Estimates, from a fitted model

For each compound: ML-estimated energy gap [electron-volts]; ML-estimated ε_0
Cl3Lu3O5Pb2: 3.9, 18.3
Fe0.95Ni0.05HBr: 2.3, 6.5
B4Mg2Rb5Se17: 2.4, 8.1
Cs4Ni2PtBr12: 1.6, 6.0
O3PdZn: 1.8, 14.1
BaCFKO3: 6.3, 11.7
SnH5CI0.89Br2.11N2 (Amm2): 2.1, 7.0
Al2IrO14Sr8: 1.2, 14.3
As14Ba8Mg9Si2: 1.1, 15.9
K0.92Zn0.2Ge1.8Ga0.08N3: 3.2, 9.6
Nb2O11P2Sr: 3.5, 22.6
PdS3Sb: 1.4, 18.4
SnIn2SiS6: 2.1, 17.9
NSm0.92Y0.08: 1.4, 61
Na3O13PW3: 3.7, 10.2
Mg0.94Ba0.06F2: 11.6, 6.0
NaS3Y: 2.6, 11.4
Lu0.94Pr0.06PO4: 8.5, 8.3
Cd2Cl5Rb: 4.8, 8.6
Ge0.8Sn0.2Se: 1.0, 32.4
BaCoCuO5Tb (P4/mmm, tetragonal): 1.3, 17.0
LiGa0.9Fe0.1F4: 5.5, 7.1
Ce8Sb0.5As1.5S15: 2.0, 18.2
Li3CaTa5O15: 4.2, 40.3